# Properties predicted by machine learning for real and hypothetical materials (not first-principles results)

We ran ML-r²SCAN on hexagonal In₅Al (P6̄2m) and found that its absorption cross section per particle volume (C_abs/V) for a small sphere immersed in water, 700 to 1350 nm is 0.697 μm²/μm³. We ran ML-r²SCAN on hexagonal YScInIr₃ (P6₃/mmc) and found that its absorption cross section per particle volume (C_abs/V) for a small sphere immersed in water, 700 to 1350 nm is 4.59 μm²/μm³. We ran ML-r²SCAN on tetragonal La₃AlGa₄ (P4/mmm) and found that its absorption cross section per particle volume (C_abs/V) for a small sphere immersed in water, 700 to 1350 nm is 3.58 μm²/μm³. We ran ML-r²SCAN on TaCrSbPd9 (P4/mmm) and found that its absorption cross section per particle volume (C_abs/V) for a small sphere immersed in water, 700 to 1350 nm is 3.41 μm²/μm³. We ran ML-r²SCAN on hexagonal Y₃HfIn₃Si₂ (P6̄2m) and found that its absorption cross section per particle volume (C_abs/V) for a small sphere immersed in water, 700 to 1350 nm is 4.47 μm²/μm³. When tetragonal Ti₂NbAlTe (P4/mmm) is calculated with ML-r²SCAN, the absorption cross section per particle volume (C_abs/V) for a small sphere immersed in water, 700 to 1350 nm is 4.66 μm²/μm³. When orthorhombic TaTi₂Ru (Immm) is calculated with ML-r²SCAN, the absorption cross section per particle volume (C_abs/V) for a small sphere immersed in water, 700 to 1350 nm is 4.04 μm²/μm³. When monoclinic Pt₅AsSe₃ (Pc) is calculated with ML-r²SCAN, the absorption cross section per particle volume (C_abs/V) for a small sphere immersed in water, 700 to 1350 nm is 4.62 μm²/μm³. When monoclinic Ca₂ScMgP₄ (P2/m) is calculated with ML-r²SCAN, the absorption cross section per particle volume (C_abs/V) for a small sphere immersed in water, 700 to 1350 nm is 11.0 μm²/μm³. We ran ML-r²SCAN on orthorhombic CaAuSi₂ (Cmcm) and found that its absorption cross section per particle volume (C_abs/V) for a small sphere immersed in water, 700 to 1350 nm is 7.26 μm²/μm³. We ran ML-r²SCAN on monoclinic NbTiAu₄ (C2/m) and found that its absorption cross section per particle volume (C_abs/V) for a small sphere immersed in water, 700 to 1350 nm is 4.89 μm²/μm³. We ran ML-r2SCAN+rVV10 on La9Au2Cl3O5 (Cm) and found that its absorption cross section per particle volume (C_abs/V) for a small sphere immersed in water, 700 to 1350 nm is 9.4 μm²/μm³. We ran ML-r²SCAN on trigonal CaMgZn₂Al₂ (P3̄m1) and found that its absorption cross section per particle volume (C_abs/V) for a small sphere immersed in water, 700 to 1350 nm is 4.95 μm²/μm³. We ran ML-r²SCAN on tetragonal CaCoBa₅ (P4/mmm) and found that its absorption cross section per particle volume (C_abs/V) for a small sphere immersed in water, 700 to 1350 nm is 8.05 μm²/μm³. We ran ML-r²SCAN on LaScGeSe (R3m) and found that its absorption cross section per particle volume (C_abs/V) for a small sphere immersed in water, 700 to 1350 nm is 6.50 μm²/μm³. We ran ML-r2SCAN+rVV10 on PbSiTe (P4/nmm) and found that its absorption cross section per particle volume (C_abs/V) for a small sphere immersed in water, 700 to 1350 nm is 3.37 μm²/μm³.